Calculated results with some random noise added

Task: estimate the approximate r2SCAN result for interstitial Ge diffusion in wurtzite ZnO (space group P63mc, hexagonal) (net charge +4) (remark: In r2SCAN a form with the displaced host atom further from the guest, or the host further rearranged, lies up to 0.5 eV below the lowest compact form).
Answer: migration barrier within the (0 0 1) plane 1.7 eV

Task: estimate the approximate HSE06 result for antisite Si on the C sublattice adjacent to a S dopant on a C site in 4H-SiC.
Answer: E_bind for neutral pair from neutral constituents (positive = bound) -0.07 eV

Task: estimate the approximate HSE06 result for a Ti dopant on a Hf site adjacent to a Mg dopant on a Hf site in monoclinic HfO2 (space group P21/c, monoclinic).
Answer: E_bind for Mg_Hf^{0} + Ti_Hf^{0} → (Mg_Hf-Ti_Hf)^{0} (positive = bound) 0.92 eV

Task: estimate the approximate HSE06 result for P on Si's site next to interstitial H in beta-Si3N4 (space group P63/m).
Answer: E(0/−2) - E_VBM 4.89 eV

Q: What does approximate HSE06 give for Al on Si's site next to interstitial Li in α-quartz SiO2 (space group P3221)?
A: The E(+1/0) - E_VBM is 0.31 eV.

Q: What does approximate HSE06 give for interstitial W diffusion in zircon-type ZrSiO4 (space group I41/amd, tetragonal) (doubly positive, unpaired electrons: 2) (remark: If the spin changes on the way, to 0 unpaired electrons, the barrier in r2SCAN could be as low as 0.99 eV; If the spin changes on the way, to 0 unpaired electrons, the barrier in HSE06 could be as low as 1.05 eV)?
A: The migration barrier Em in the [0 0 1] direction is 0.89 eV.

Task: estimate the approximate r2SCAN result for interstitial Mn diffusion in zinc-blende CdTe (space group F-43m, cubic) (doubly positive, unpaired electrons: 5) (remark: The lowest form's or the saddle's largest moves, in the smaller cell and then in HSE06, add up to over 0.8 Å, so HSE06's value is less sure).
Answer: three-dimensional migration energy 0.47 eV

Q: What does approximate HSE06 give for N on a lattice site adjacent to B on a lattice site in alpha-Ge?
A: The E_bind for neutral pair from neutral constituents (positive = bound) is 0.53 eV.

Task: estimate the approximate HSE06 result for an Y dopant on a Ge site adjacent to a N dopant on an O site in alpha-quartz GeO2 (space group P3121, trigonal) (remark: N_O–Y_Ge can rearrange into a lower defect; Y_Ge can rearrange into a lower defect).
Answer: E_bind for N_O^{0} + Y_Ge^{0} → (N_O-Y_Ge)^{0} (positive = bound) 1.14 eV

Task: estimate the approximate HSE06 result for an Y dopant on a Zr site adjacent to a Ta dopant on a Zr site in m-ZrO2.
Answer: E_bind for Ta_Zr^{+1} + Y_Zr^{-1} → (Ta_Zr-Y_Zr)^{0} (positive = bound) 0.01 eV

Task: estimate the approximate HSE06 result for an Y dopant on a Zr site adjacent to a C dopant on an O site in monoclinic HfZrO4 (space group Pc, monoclinic) (ordered alloy phase).
Answer: E(+1/−1) - E_VBM 3.49 eV

Task: estimate the approximate HSE06 result for In-vacancy-assisted migration of In-site Ge in zinc-blende InP (space group F-43m, cubic) (doubly negative).
Answer: three-dimensional migration energy 2.34 eV

Task: estimate the approximate r2SCAN result for interstitial In diffusion in bixbyite Y2O3 (space group Ia-3, cubic) (singly positive).
Answer: three-dimensional migration energy 1.05 eV

Task: estimate the approximate HSE06 result for Mg on Ga's site in beta-Ga2O3 (space group C2/m).
Answer: E(+1/0) - E_VBM 0.91 eV

Task: estimate the approximate r2SCAN result for Co migration by the interstitial mechanism in CaF2 (space group Fm-3m) (fluorite-type, charge +1, unpaired electrons: 2).
Answer: three-dimensional migration energy 2.03 eV

Task: estimate the approximate r2SCAN result for interstitial Ar diffusion in garnet Y3Al5O12 (space group Ia-3d, cubic) (net charge 0) (remark: In r2SCAN a form with the displaced host atom further from the guest, or the host further rearranged, lies up to 0.5 eV below the lowest compact form).
Answer: three-dimensional migration energy 0.94 eV

Task: estimate the approximate HSE06 result for an Al-site vacancy adjacent to a C dopant on a N site in wurtzite AlN (space group P63mc, hexagonal) (remark: C_N–v_Al(+4) can rearrange into a lower defect; C_N–v_Al(+4) may not be converged; C_N–v_Al(+3) can rearrange into a lower defect; C_N–v_Al(+3) may not be converged; C_N–v_Al can rearrange into a lower defect).
Answer: E_CBM - E(+4/+3) 4.91 eV

Q: What does approximate HSE06 give for Sn on a lattice site adjacent to Se on a lattice site in diamond cubic Si?
A: The E_bind for neutral pair from neutral constituents (positive = bound) is -0.29 eV.

Q: What does approximate r2SCAN give for interstitial C diffusion in ordered zinc-blende InGaAs2 (space group P-4m2, tetragonal) (net charge 0, unpaired electrons: 2) (remark: The search reached its limit of time before it had tried every likely hop, so a lower path is likelier than usual; In r2SCAN, with 0 unpaired electrons, a form that isn't compact lies up to 0.2 eV below the one that the barrier counts from; In r2SCAN, at the highest saddle, a mostly filled level lies 0.22 eV above the host's conduction edge, so with that method's gap the defect may not hold this charge there; In HSE06 the form with 0 unpaired electrons is 0.08 eV lower, and its own barrier is 0.68 eV)?
A: The migration barrier within the (0 0 1) plane is 0.53 eV.

Q: What does approximate r2SCAN give for Ta-vacancy-assisted migration of Ta-site Ga in rock-salt TaC (space group Fm-3m, cubic) (remark: The lowest form has the vacancy as far from the guest as the definition allows, so they may repel, and be kept together only by the definition)?
A: The three-dimensional migration energy is 4.68 eV.

Task: estimate the approximate HSE06 result for a Mg dopant on a Ti site in anatase TiO2.
Answer: E(0/−2) - E_VBM 1.18 eV

Task: estimate the approximate HSE06 result for a vacancy of O next to interstitial H in hexagonal La2O3 (space group P-3m1) (remark: the atom fills the vacancy).
Answer: E_CBM - E(+3/+1) 2.77 eV

Q: What does approximate r2SCAN give for interstitial vanadium diffusion in zinc-blende BAs (space group F-43m, cubic) (net charge 0, unpaired electrons: 1) (remark: If the spin changes on the way, to 3 unpaired electrons, the barrier in r2SCAN could be as low as 2.75 eV; If the spin changes on the way, to 3 unpaired electrons, the barrier in HSE06 could be as low as 2.60 eV)?
A: The three-dimensional migration energy is 3.11 eV.

Task: estimate the approximate HSE06 result for Al on Zn's site next to Cl on Te's site in ZnTe (space group F-43m) (remark: Al_Zn–Cl_Te(-2) can rearrange into a lower defect; the host may rearrange around Al_Zn–Cl_Te(-2); Al_Zn–Cl_Te can rearrange into a lower defect; the host may rearrange around Cl_Te(-1)).
Answer: E_bind for Fermi energy at the conduction band edge (positive = bound) 1.09 eV

Q: What does approximate HSE06 give for a N dopant on an O site adjacent to a Li dopant on a Zn site in monoclinic InGaZnO4 (space group P2/m, monoclinic) (ordered alloy phase)?
A: The E_bind for Li_Zn^{-1} + N_O^{0} → (Li_Zn-N_O)^{-1} (positive = bound) is -0.76 eV.

Q: What does approximate HSE06 give for the H interstitial adjacent to a F dopant on a S site in 2H-MoS2?
A: The E_bind for F_S^{+1} + H_i^{+1} → (F_S-H_i)^{+2} (positive = bound) is 0.07 eV.

Q: What does approximate r2SCAN give for Li migration by the interstitial mechanism in YF3 (space group Pnma) (orthorhombic, charge +1)?
A: The migration barrier Em in the [0 1 0] direction is 1.69 eV.

Q: What does approximate HSE06 give for a native C interstitial adjacent to P on a lattice site in cubic C (space group Fd-3m, cubic) (remark: the host may rearrange around P_C–C_i(-1))?
A: The E_bind for P_C^{0} + C_i^{-1} → (P_C-C_i)^{-1} (positive = bound) is 6.09 eV.

Task: estimate the approximate HSE06 result for Ga on Al's site in theta-Al2O3 (space group C2/m) (remark: at or just beyond a band edge in HSE06).
Answer: E(0/−1) - E_VBM 7 eV

Q: What does approximate r2SCAN give for interstitial Li diffusion in ordered zinc-blende SiGe (space group F-43m, cubic) (singly positive)?
A: The three-dimensional migration energy is 0.74 eV.

Q: What does approximate HSE06 give for a P dopant on a N site adjacent to a Cd dopant on a Ga site in wurtzite GaN (remark: Cd_Ga–P_N can rearrange into a lower defect)?
A: The E_bind for Cd_Ga^{-1} + P_N^{0} → (Cd_Ga-P_N)^{-1} (positive = bound) is -0.39 eV.